Machine-learning estimates, not calculations

| formula | symmetry | case | method | result |
|---|---|---|---|---|
| NiSi | Pnma | W on Ni moving with a neighbouring V_Ni, orthorhombic | ML-r2SCAN | migration barrier 2.54 eV |
| TiN | Fm-3m | F_Ti-V_Ti pair, rock-salt | ML-estimated r2SCAN | kinetic barrier to long-range diffusion 3.21 eV |
| TiC | Fm-3m | vacancy-assisted Pt on Ti sites (with V_Ti), rock-salt | ML-predicted r2SCAN | diffusion barrier 5.05 eV |
| bixbyite Y2O3 | - | O-site Te with an adjacent O vacancy carrying total charge -2 | ML-estimated HSE06 | long-range migration barrier 3.4 eV |